Properties predicted by machine learning for materials that may not exist.

Ga11O15N (P1, no. 1) was studied in ML-r²SCAN, where its hole effective mass equals 6 m₀. the NiAs(10-10)/HgBr2(110) [P4_2/mnm] interface was studied in ML-r²SCAN+rVV10 (remark: this method failed a lab check), where its ideal work of separation (W_sep) equals 0.4 J/m2. ZrAlSiOx glass (Zr:Al:Si = 58:26:16) was studied in ML-r²SCAN+rVV10 (remark: a learned potential made the glass), where its energy of formation from the elements equals -3.4 eV atom⁻¹. Within ML-HSE06 with spin–orbit coupling, the GaSb–In0.5Al0.5As0.9375Sb0.0625 heterointerface, strained to In0.125Al0.875Sb (001) (remark: this method failed a lab check) is found to have a valence band offset (GaSb relative to In0.5Al0.5As0.9375Sb0.0625) of 0.6 eV. the CoSi2(110)/InGaAs2(100) [zincblende (110)] interface was studied in ML-r²SCAN+rVV10 (remark: this method failed a lab check), where its ideal work of separation (W_sep) equals 1.7 J/m2. Within ML-r²SCAN with HSE06's shift, Ge–Te–S glass (24 at.% Ge, 19 at.% Te and 57 at.% S) (remark: a learned potential made the glass; this method failed a lab check) is found to have an estimated E_Tauc of 1.5 eV. Within ML-r²SCAN+rVV10 with HSE06 band edges, 1L-α-In2Se3 (octahedral In down) on a 1T-TaSe2 electrode (remark: this method failed a lab check) is found to have an electron Schottky barrier of -0.1 eV. Within ML-r²SCAN, Tm2Ga3Fe3Co6Ru (Fm-3m, no. 225) (remark: without LO-TO splitting) is found to have a highest Γ-point phonon frequency of 291 cm⁻¹.